Formula  Space group  System  Method  Remark  Result
largely disordered CaTl on amorphous SiO2  -  -  ML-r2SCAN  a learned potential made the glass; this method failed a lab check  EWF 3.1 eV
tetragonal SrRhPtSn2  P4/nmm, tetragonal  -  ML-r2SCAN  -  incompressibility 100 GPa
orthorhombic YRuPt  Pnma, orthorhombic  -  ML-r2SCAN  without LO-TO splitting  highest optical phonon frequency at Γ 227 cm-1
monoclinic ordered ScCr2In0.4Ga0.6O6  P2, monoclinic  -  ML-r²SCAN+U  without LO-TO splitting  highest optical phonon frequency at Γ 722 cm-1
Td-MoTe2–1L MoSSe (Se side down) interface  -  -  ML-r²SCAN+rVV10  -  work of separation without relaxation 0.3 J/m²
amorphous alumina with a crystalline NiW overlayer  -  -  ML-r2SCAN  a learned potential made the glass; this method failed a lab check  EWF 4.4 eV
monoclinic Na4Zn2Pt2W3O13  Cc, monoclinic  -  ML-r2SCAN  -  enthalpy of formation -1.9 eV atom⁻¹
tetragonal LaBiScO2  P-4m2, tetragonal  (201) slab  ML-r2SCAN  -  surface energy per unit area 0.8 J/m²
Zn0.875Cd0.125Se0.6875Te0.3125/In0.3125Ga0.6875Sb, pseudomorphic on In0.125Ga0.875As(110)  -  -  ML-HSE06 + spin-orbit coupling  this method failed a lab check  conduction-band edge of In0.3125Ga0.6875Sb above that of Zn0.875Cd0.125Se0.6875Te0.3125 -0.3 eV
monoclinic Rb2PbS3  C2/m, monoclinic  (131) slab  ML-r2SCAN  -  surface energy per unit area 0.2 J/m²
rhombohedral PbZr4Se8  R-3m, rhombohedral  -  ML-r²SCAN+rVV10  -  estimated bandgap 0.0 eV
calcium titanate/potassium tantalate, pseudomorphic on AgTaO3(001)  -  -  an ML model of a dielectric-dependent hybrid + spin-orbit coupling  this method failed a lab check  valence-band edge of CaTiO3 above that of KTaO3 0.3 eV
P4/nmm PbClF(001) on F-43m GaAs(100), fit 2  -  -  ML-r²SCAN+rVV10  this method failed a lab check  work of separation (WoS) 0.5 J/m²
tetragonal Ag3SbTe4  I-42m, tetragonal  neutral Te vacancy defect, Te-rich  ML-r²SCAN+rVV10  -  formation energy 0.9 eV
amorphous SiO2/HfO2 stack with an oxide layer whose cations are 50% calcium and 50% lutetium  -  -  ML-r2SCAN  a learned potential made the glass; this method failed a lab check; the HfO2 is largely crystalline  ΔV_th -0.59 V
TiIr3 on AlGaN2(0001)  -  -  ML-r²SCAN with HSE06 band edges  this method failed a lab check  n-type Schottky barrier 2.0 eV